Machine-learning estimates, not calculations

4H-silicon carbide, silver on the silicon site adjacent to chlorine on the carbon site | ML-estimated HSE (remark: shallow levels aren't counted) | donor ionization energy (+/0) 1.45 eV